Predictions of a model fitted to DFT for known or invented materials.

ML-r2SCAN shifted to the HSE06 gap + SOC predicts that rhombohedral AcHIF (R3m, #160) has an index of refraction along c at a wavelength of 589 nm of 2.04. ML-r2SCAN shifted to the HSE06 gap gives tetragonal Mn(GaH4)2 (P-4n2, #118) an index of refraction along c at a wavelength of 589 nm of 2.00. ML-r2SCAN+rVV10 shifted to the HSE06 gap gives tetragonal Ag2CrSe4 (I-42m, #121) an index of refraction along c at a wavelength of 589 nm of 3.17. ML-r2SCAN+U shifted to the HSE06 gap predicts that orthorhombic Mn2O3Cl (Imma, #74) has an index of refraction along c at a wavelength of 589 nm of 2.84. ML-r2SCAN shifted to the HSE06 gap predicts that orthorhombic MgTa2O6 (Pmn2_1, #31) has an index of refraction along c at a wavelength of 589 nm of 2.17. ML-r2SCAN shifted to the HSE06 gap gives rhombohedral RaReF6 (R-3m, #166) an index of refraction along c at a wavelength of 589 nm of 1.60. ML-r2SCAN shifted to the HSE06 gap predicts that tetragonal Li2PdF6 (P4_2/mnm, #136) has an index of refraction along c at a wavelength of 589 nm of 1.77. ML-r2SCAN+rVV10 shifted to the HSE06 gap predicts that tetragonal C4H2P2TeBr4 (P-42_1m, #113) has an index of refraction along c at a wavelength of 589 nm of 2.39. ML-r2SCAN+rVV10 shifted to the HSE06 gap gives Ba2Np3S8 (C2/m) an index of refraction along c at a wavelength of 589 nm of 2.41. ML-r2SCAN+rVV10 shifted to the HSE06 gap gives SrMgSbH (P3m1) an index of refraction along c at a wavelength of 589 nm of 2.90. ML-r2SCAN+rVV10 shifted to the HSE06 gap predicts that tetragonal In2Te2I (I4_1md, #109) has an index of refraction along c at a wavelength of 589 nm of 2.87. ML-r2SCAN shifted to the HSE06 gap gives trigonal YPtSbO6 (P312, #149) an index of refraction along c at a wavelength of 589 nm of 2.07. ML-r2SCAN+rVV10 shifted to the HSE06 gap predicts that monoclinic K2Rb2NbRuCl12 (P2_1/c, #14) has an index of refraction along c at a wavelength of 589 nm of 1.93. ML-r2SCAN+rVV10 shifted to the HSE06 gap predicts that monoclinic (Sn3H5ON2)(NO3) (Cc, #9) has an index of refraction along c at a wavelength of 589 nm of 1.93. ML-r2SCAN shifted to the HSE06 gap predicts that Fr2HfF6 (P-3m1) has an index of refraction along c at a wavelength of 589 nm of 1.54. ML-r2SCAN+U shifted to the HSE06 gap predicts that tetragonal NaFe(SO4)F (I-42m, #121) has an index of refraction along c at a wavelength of 589 nm of 1.59. ML-r2SCAN+rVV10 shifted to the HSE06 gap predicts that PbGe3Br8 (R-3m) has an index of refraction along c at a wavelength of 589 nm of 2.34. ML-r2SCAN+U shifted to the HSE06 gap gives monoclinic CsUF6 (P2_1, #4) an index of refraction along c at a wavelength of 589 nm of 1.53. ML-r2SCAN+rVV10 shifted to the HSE06 gap gives Bi5Sb3O15 (C2/m) an index of refraction along c at a wavelength of 589 nm of 2.29. ML-r2SCAN+rVV10 shifted to the HSE06 gap predicts that Rb2Cu6B3Sb3Se16 (C2/m) has an index of refraction along c at a wavelength of 589 nm of 3.42. ML-r2SCAN+rVV10 shifted to the HSE06 gap gives orthorhombic Al3InSi3AsS4 (Pbam, #55) an index of refraction along c at a wavelength of 589 nm of 2.95. ML-r2SCAN+rVV10 shifted to the HSE06 gap gives orthorhombic CsCuPoTe3 (P2_12_12_1, #19) an index of refraction along c at a wavelength of 589 nm of 3.94. ML-r2SCAN shifted to the HSE06 gap gives orthorhombic ordered Cs0.5Rb0.5GeF5 (Ima2, #46) an index of refraction along c at a wavelength of 589 nm of 1.40. ML-r2SCAN+U+rVV10 shifted to the HSE06 gap predicts that Cd3CoCl8 (R-3m) has an index of refraction along c at a wavelength of 589 nm of 1.84. ML-r2SCAN+rVV10 shifted to the HSE06 gap predicts that monoclinic O2H2N6 (P2_1/c, #14) has an index of refraction along c at a wavelength of 589 nm of 1.80. ML-r2SCAN+rVV10 shifted to the HSE06 gap predicts that hexagonal Sr3Mg3CdGeBr10 (P6_3, #173) has an index of refraction along c at a wavelength of 589 nm of 2.06. ML-r2SCAN+rVV10 shifted to the HSE06 gap gives trigonal HgSeS3 (P3_1, #144) an index of refraction along c at a wavelength of 589 nm of 2.82. ML-r2SCAN shifted to the HSE06 gap gives monoclinic ordered K0.5Na0.5TaSi2O7 (Pc, #7) an index of refraction along c at a wavelength of 589 nm of 1.71. ML-r2SCAN+rVV10 shifted to the HSE06 gap predicts that C24H28NaN8S4Sm (I-4) has an index of refraction along c at a wavelength of 589 nm of 1.85. ML-r2SCAN+U+rVV10 shifted to the HSE06 gap gives orthorhombic RbMoP2W8Cl28 (F222, #22) an index of refraction along c at a wavelength of 589 nm of 2.19. ML-r2SCAN shifted to the HSE06 gap predicts that tetragonal Y2MoO5 (I4/m, #87) has an index of refraction along c at a wavelength of 589 nm of 2.44. ML-r2SCAN+rVV10 shifted to the HSE06 gap predicts that Sr2YAlTe5 (Cmc21) has an index of refraction along c at a wavelength of 589 nm of 3.01.